Rough figures, taken from calculations and perturbed at random.

The approximate DFT (r2SCAN) E_seg at the most stable site for Se in Rh at 900 K is -1.88 eV.
Estimated φ_Bn for a film of cubic CoSi(100) on cubic Ge(100) (remark: this method failed a lab check: a barrier's change between two metals on one substrate) (approximate r2SCAN+rVV10 with HSE06 band edges): 0.91 eV.
Note on substitutional P at Si site 4 of atomic layer 1, coordinated to 2 Ti and 3 Ge atoms, at an amorphous Ti₀.₆₂(Si,Ge)0.38 contact to Si₀.₅Ge₀.₅ (sample 1): E_seg (bulk → site) with approximate r2SCAN (VASP, relaxed) is about -1.08 eV.
We report the approximate DFT (r2SCAN) trap level E_t − E_v (0/1+) for a Hᵢ-V_Si pair in HfSiO₄ (No. 141) (remark: the host may rearrange around v_Si–H_i(+1); the host may rearrange around v_Si–H_i(0)) as about 0.81 eV.
When Fe substituting for Al or In at the In₀.₅Al₀.₅As/InP(001) interface (sheet concentration of 1.43×10¹⁴ atoms/cm²) is treated with approximate DFT (r2SCAN), the ΔE_seg (In₀.₅Al₀.₅As bulk → interface) is about -0.01 eV.
According to approximate r2SCAN+rVV10 with HSE06 band edges, the valence band lineup (bottom layer measured from the top layer) for 1L-MoSeTe/1L-MoSe₂ (remark: this method failed a lab check: barrier for holes) equals about -0.52 eV.
The approximate hybrid DFT (HSE06) functional places the ΔE_seg (GaN bulk → interface) for interfacial N-site As in the AlN/GaN(0001) heterostructure (sheet concentration of 2.85×10¹⁴ atoms/cm²) at -0.03 eV.
What does approximate DFT (r2SCAN) give for the energy for Si-site substitution in the second Si₀.₇₅Ge₀.₂₅ atomic layer with respect to the main interfacial site of In_Ge or In_Si at the Si₀.₇₅Ge₀.₂₅/Si(001) interface (sheet concentration of 1.69×10¹⁴ atoms/cm²) (remark: the alloy is an ordered stand-in)? 0.02 eV.
The upper bound on the 3D migration barrier that approximate DFT (r2SCAN) assigns to iron hopping between interstitial positions in ordered crystalline InGaZnO₄ (No. 10, doubly positive, unpaired electrons: 4) is about 3.6 eV.
For a system consisting of a V_Ga-Te_P pair in GaP, the approximate hybrid DFT (HSE06) trap depth E_c − E_t (0/1+) is 2.11 eV.
